Estimates, from a fitted model

# ML-estimated thermal conductivity [W/(m K)]; ML-estimated volume per atom V₀ [Å³]; ML-estimated heat of formation [eV per atom]; ML-estimated bulk modulus [GPa]; ML-estimated hardness [GPa]
CuBiSe2, 0.76 24 -0.31 49.9 1.32
Ba6Ge4SN9, 1.9 19.0 -0.87 77 5.7
FNi2Sn, 32 13.5 -0.90 126 3.09
PtSiY (space group F-43m), 14 18.6 -1.20 145 7.4
Mg2Ge0.81Si0.19, 3.9 22 -0.34 54 5.2
Ba4ErLa3O10, 1.0 18.7 -3.39 92 5.5
V2Te, 6.9 17.6 -0.31 78 3.53
Zn2SiTe2S2, 1.9 25 -0.66 44.0 3.13